Estimates, from a fitted model

Table. ML-estimated Debye characteristic temperature [K].
MgFeAsO 360
NiHf3O 280
Sr2CuSe0.5W0.5O6 380
ZrP1.74S0.26 480
SmLi3Sb2 290
ZrSi3Sn3 340
LuB3 600
C2/m Mn3Se4 230
LaB4W 590
Pd2Zr 240
Mo5Al2P 440
Lu0.57Sc0.43MnSi 380
BaSb2Ge2 230
LaZnAu 180
Ni0.96Sn0.04 440
BAsIrO 280
SmGeAu 260
P4/mmm Cd3Li 220
BiCsO2 150
Te0.64Se0.36O2 240
Si0.9Ge0.1O2 550
Fm-3m Ba2SbAlO6 520
Mn2CaTe2 210
NbZrPN3 600